Se-In-Ta-S glass (26 at.% In, 17 at.% Ta and 13 at.% S, balance Se) by ML-r2SCAN+rVV10 (remark: a learned potential made the glass) -> Young's modulus of elasticity 35.9 GPa
Hf-doped SiO2 glass (18 cation % Hf) by ML-r2SCAN+rVV10 (remark: a learned potential made the glass) -> Young's modulus of elasticity 69 GPa
amorphous Si86Fe14 oxide by ML-r2SCAN+rVV10 (remark: a learned potential made the glass) -> Young's modulus of elasticity 66 GPa
IGTO glass (Sn:Ga:In = 47:37:16) by ML-r2SCAN+rVV10 (remark: a learned potential made the glass) -> Young's modulus of elasticity 126 GPa
tantalum niobium lanthanum oxide glass (Ta0.72Nb0.16La0.12O2.38) by ML-r2SCAN+rVV10 (remark: a learned potential made the glass) -> Young's modulus of elasticity 84 GPa
amorphous Si60Al40 oxynitride with 50% N by ML-r2SCAN+rVV10 (remark: a learned potential made the glass) -> Young's modulus of elasticity 179 GPa
amorphous Sr87Zr13 oxynitride with 15% N by ML-r2SCAN+rVV10 (remark: a learned potential made the glass) -> Young's modulus of elasticity 56 GPa
glassy W-Cu-Zr (23 at.% Cu and 13 at.% Zr, balance W) by ML-r2SCAN (remark: a learned potential made the glass; the modulus is about 15% above a fully relaxed glass's) -> Young's modulus of elasticity 158 GPa
Se-Sb-As glass (37 at.% Sb and 23 at.% As, balance Se) by ML-r2SCAN+rVV10 (remark: a learned potential made the glass) -> Young's modulus of elasticity 22.2 GPa
indium aluminum silicon oxide glass (In0.68Al0.22Si0.1O1.55) by ML-r2SCAN+rVV10 (remark: a learned potential made the glass) -> Young's modulus of elasticity 109 GPa
zirconium silicon strontium oxide glass (Zr0.51Si0.26Sr0.23O1.77) by ML-r2SCAN+rVV10 (remark: a learned potential made the glass) -> Young's modulus of elasticity 91 GPa
tantalum zinc oxide glass (Ta0.52Zn0.48O1.78) by ML-r2SCAN+rVV10 (remark: a learned potential made the glass) -> Young's modulus of elasticity 93 GPa
Se-Ga-Te glass (25 at.% Ga and 16 at.% Te, balance Se) by ML-r2SCAN+rVV10 (remark: a learned potential made the glass) -> Young's modulus of elasticity 23.6 GPa
As-Se-Zr glass (23 at.% Se and 23 at.% Zr, balance As) by ML-r2SCAN+rVV10 (remark: a learned potential made the glass) -> Young's modulus of elasticity 44.7 GPa
lanthanum tellurium oxide glass (La0.96Te0.04O1.52) by ML-r2SCAN+rVV10 (remark: a learned potential made the glass) -> Young's modulus of elasticity 75 GPa
Se-S-Sb glass (31 at.% S and 13 at.% Sb, balance Se) by ML-r2SCAN+rVV10 (remark: a learned potential made the glass) -> Young's modulus of elasticity 13.0 GPa
AlZrBaON glass (22.1 at.% Al, 10 at.% Zr, 8 at.% Ba, 56.8 at.% O and 3 at.% N) by ML-r2SCAN+rVV10 (remark: a learned potential made the glass) -> Young's modulus of elasticity 95 GPa
glassy Nb-Fe (29 at.% Fe, balance Nb) by ML-r2SCAN (remark: a learned potential made the glass; the modulus is about 15% above a fully relaxed glass's) -> Young's modulus of elasticity 109 GPa
amorphous Ta57Mg23Al20 by ML-r2SCAN (remark: a learned potential made the glass; the modulus is about 15% above a fully relaxed glass's) -> Young's modulus of elasticity 113 GPa
C:H glass (35 at.% H, density 1.960 g/cm³) by ML-r2SCAN+rVV10 (remark: a learned potential made the glass) -> Young's modulus of elasticity 160 GPa
ZrSiYON glass (16.1 at.% Zr, 13.8 at.% Si, 8.4 at.% Y, 40.1 at.% O and 21.6 at.% N) by ML-r2SCAN+rVV10 (remark: a learned potential made the glass) -> Young's modulus of elasticity 129 GPa
glassy Ni-P-Ta (27 at.% P and 5 at.% Ta, balance Ni) by ML-r2SCAN (remark: a learned potential made the glass; the modulus is about 15% above a fully relaxed glass's) -> Young's modulus of elasticity 130 GPa
Sb-S-Ge glass (35 at.% S and 30 at.% Ge, balance Sb) by ML-r2SCAN+rVV10 (remark: a learned potential made the glass) -> Young's modulus of elasticity 33.1 GPa
Te-As-La-P glass (40 at.% As, 10 at.% La and 5 at.% P, balance Te) by ML-r2SCAN+rVV10 (remark: a learned potential made the glass) -> Young's modulus of elasticity 23.3 GPa
amorphous B82La18 oxide by ML-r2SCAN+rVV10 (remark: a learned potential made the glass) -> Young's modulus of elasticity 56 GPa
amorphous Si48La33Sc19 oxide by ML-r2SCAN+rVV10 (remark: a learned potential made the glass) -> Young's modulus of elasticity 83 GPa
amorphous Zn44Ge28Zr21In7 oxide by ML-r2SCAN+rVV10 (remark: a learned potential made the glass) -> Young's modulus of elasticity 96 GPa
HZO glass (Hf:Zr = 89:11) by ML-r2SCAN+rVV10 (remark: a learned potential made the glass) -> Young's modulus of elasticity 151 GPa
amorphous Fe62H33P5 by ML-r2SCAN (remark: a learned potential made the glass; the modulus is about 15% above a fully relaxed glass's) -> Young's modulus of elasticity 135 GPa
glassy Ni-Ti-Co (48 at.% Ti and 4 at.% Co, balance Ni) by ML-r2SCAN (remark: a learned potential made the glass; the modulus is about 15% above a fully relaxed glass's) -> Young's modulus of elasticity 111 GPa
amorphous Ga8Ge18Te74 by ML-r2SCAN+rVV10 (remark: a learned potential made the glass) -> Young's modulus of elasticity 21.2 GPa
amorphous Hf52Mg43La5 oxide by ML-r2SCAN+rVV10 (remark: a learned potential made the glass) -> Young's modulus of elasticity 136 GPa